Output of a DFT surrogate (not calculations):

compound, functional, remark, result
amorphous Al39Si33Mg28 oxide, ML-HSE06, a learned potential made the glass, estimated E_gap (incl. tail states) 5.3 eV
amorphous Ge36Sb12S52, ML-HSE06, a learned potential made the glass, estimated electronic band gap ignoring tail states 2.1 eV
amorphous Si88Mg12 oxynitride with 22% N, ML-HSE06, a learned potential made the glass, estimated E_gap (incl. tail states) 4.8 eV
a-Te0.65Sb0.27Ga0.08, ML-HSE06, a learned potential made the glass, estimated electronic band gap ignoring tail states 1.2 eV
a-As0.57S0.39Si0.04, ML-r2SCAN+D3, a learned potential made the glass, estimated electronic band gap ignoring tail states 1.7 eV
amorphous Sb87Ti13 oxide, ML-HSE06, a learned potential made the glass, estimated E_gap (incl. tail states) 3.5 eV
a-Sn0.55Sc0.33Si0.12O1.83, ML-HSE06, a learned potential made the glass, estimated E_gap (incl. tail states) 4.1 eV
a-La0.4Mg0.28Si0.17Al0.15O1.45, ML-HSE06, a learned potential made the glass, estimated E_gap (incl. tail states) 5.2 eV
amorphous aluminum yttrium oxynitride (Al0.81Y0.19O1.206N0.196), ML-r2SCAN, a learned potential made the glass, estimated E_gap (incl. tail states) 3.4 eV
amorphous silicon tantalum yttrium oxynitride (Si0.76Ta0.16Y0.08O1.862N0.119), ML-r2SCAN, a learned potential made the glass, estimated E_gap (incl. tail states) 3.4 eV
a-Se0.41Te0.33Ge0.13Sb0.13, ML-r2SCAN+D3, a learned potential made the glass, estimated electronic band gap ignoring tail states 1.2 eV
amorphous silicon lanthanum titanium oxynitride (Si0.5La0.45Ti0.05O1.142N0.422), ML-HSE06, a learned potential made the glass, estimated E_gap (incl. tail states) 3.9 eV